A fitted model's guesses for possibly hypothetical materials (not calculations).

monolayer arsenene supported on Cu(111); ML-r2SCAN+rVV10 with HSE06 band edges (remark: this method failed a lab check); electron barrier height: 0.65 eV
monolayer ZrSe3 supported on AuAl2(111); ML-r2SCAN+rVV10 with HSE06 band edges (remark: this method failed a lab check); electron barrier height: 0.28 eV
monolayer PdS2 supported on CoSi2(111); ML-r2SCAN+rVV10 with HSE06 band edges (remark: this method failed a lab check); electron barrier height: 0.76 eV
monolayer HfSe2 supported on VTe2; ML-r2SCAN+rVV10 with HSE06 band edges (remark: this method failed a lab check); electron barrier height: 0.27 eV
monolayer MoTe2 supported on MoSi2(110); ML-r2SCAN+rVV10 with HSE06 band edges (remark: this method failed a lab check); electron barrier height: 0.51 eV
monolayer phosphorene supported on graphite; ML-r2SCAN+rVV10 with HSE06 band edges (remark: this method failed a lab check); electron barrier height: 0.74 eV
monolayer GaTe supported on Ti(11-20); ML-r2SCAN+rVV10 with HSE06 band edges (remark: this method failed a lab check); electron barrier height: 1.22 eV
monolayer SnS2 on Co(10-10); ML-r2SCAN+rVV10 with HSE06 band edges (remark: this method failed a lab check); electron barrier height: 0.72 eV
monolayer phosphorene supported on Re(0001); ML-r2SCAN+rVV10 with HSE06 band edges (remark: this method failed a lab check); electron barrier height: 0.54 eV
monolayer PdS2 supported on W(111); ML-r2SCAN+rVV10 with HSE06 band edges (remark: this method failed a lab check); electron barrier height: 1.31 eV
monolayer WSSe (Se side down) supported on Ir(110); ML-r2SCAN+rVV10 with HSE06 band edges (remark: this method failed a lab check); electron barrier height: 1.05 eV
monolayer BiOCl supported on In(101); ML-r2SCAN+rVV10 with HSE06 band edges (remark: this method failed a lab check); electron barrier height: -0.31 eV
monolayer Sb2Te3 supported on Ag(110); ML-r2SCAN+rVV10 with HSE06 band edges (remark: this method failed a lab check); electron barrier height: -0.32 eV
monolayer Sb2Te3 supported on TiN(100); ML-r2SCAN+rVV10 with HSE06 band edges (remark: this method failed a lab check); electron barrier height: -0.45 eV
monolayer SnS2 on W(100); ML-r2SCAN+rVV10 with HSE06 band edges (remark: this method failed a lab check); electron barrier height: 0.70 eV
monolayer GaS supported on HfN(100); ML-r2SCAN+rVV10 with HSE06 band edges (remark: this method failed a lab check); electron barrier height: 0.57 eV
monolayer PtSe2 supported on Os(10-10); ML-r2SCAN+rVV10 with HSE06 band edges (remark: this method failed a lab check); electron barrier height: 1.30 eV
monolayer ZrNCl supported on Pd(100); ML-r2SCAN+rVV10 with HSE06 band edges (remark: this method failed a lab check); electron barrier height: 0.20 eV
monolayer SnSe supported on Rh(110); ML-r2SCAN+rVV10 with HSE06 band edges (remark: this method failed a lab check); electron barrier height: 0.58 eV
monolayer phosphorene on In(101); ML-r2SCAN+rVV10 with HSE06 band edges (remark: this method failed a lab check); electron barrier height: 0.33 eV
monolayer BiOI supported on Ag(100); ML-r2SCAN+rVV10 with HSE06 band edges (remark: this method failed a lab check); electron barrier height: -0.57 eV
monolayer ZrNCl supported on PdBi2; ML-r2SCAN+rVV10 with HSE06 band edges (remark: this method failed a lab check); electron barrier height: 0.14 eV
monolayer SnO supported on VTe2; ML-r2SCAN+rVV10 with HSE06 band edges (remark: this method failed a lab check); electron barrier height: 2.52 eV
monolayer BiOI supported on NiAl(110); ML-r2SCAN+rVV10 with HSE06 band edges (remark: this method failed a lab check); electron barrier height: -0.17 eV